Approximate values from a learned model for real and hypothetical materials (not calculations)

MnBeTlSbF<sub>7</sub> (P222<sub>1</sub>)
functional: ML-r2SCAN
effective mass of electrons: 1.72 m_0

monolayer WSSe (S side down) on Ir(110)
functional: ML-r2SCAN+rVV10 with HSE06 band edges
remark: this method failed a lab check
Schottky barrier Φ<sub>n</sub>: 0.78 eV

YGa<sub>3</sub>As<sub>4</sub> (Cm)
functional: ML-GW (G0W0 from r2SCAN)
estimated energy gap: 1.00 eV

Y2O3 (Pbcn), Fe on Y's site
functional: ML-HSE06
remark: further charges may be stable
donor level (1+/0) above E<sub>v</sub>: 0.86 eV

Pt<sub>4</sub>Ir<sub>5</sub> (Immm)
functional: ML-r2SCAN
bulk modulus B<sub>0</sub>: 327 GPa

CoGa<sub>3</sub>(001) contact on InSe(0001) (P6<sub>3</sub>/mmc)
functional: ML-r2SCAN+rVV10 with HSE06 band edges
remark: this method failed a lab check
Schottky barrier Φ<sub>n</sub>: -0.04 eV

K in Pt at 600 K
functional: ML-r2SCAN
GB segregation free energy: -1.30 eV

TiNi4Ir (C2/m)
functional: ML-r2SCAN
plasma energy: 3.70 eV

cadmium metastannate (R-3), Na<sub>Cd</sub> defect, under the most favorable growth conditions for the defect
functional: ML-r2SCAN with HSE06 band edges
remark: further charges may be stable
ΔH<sub>f</sub> (E<sub>F</sub> = E<sub>VBM</sub> + E<sub>g</sub>/2): 1.44 eV

BeGeCl4 (Cmcm)
functional: ML-r2SCAN+rVV10
hole mass: 1.43 m_0

Ti3As2 (R-3c), (11-23) surface
functional: an ML model of the study of adsorption in HSE06 (starting from r2SCAN's structures)
hybrid-DFT (HSE06) adsorption energy for *O: -2.96 eV

EuAg<sub>4</sub>In<sub>8</sub> (I4/mmm), neutral V<sub>Ag</sub> defect, under silver-rich conditions
functional: ML-r2SCAN
formation energy E<sub>f</sub>: 0.28 eV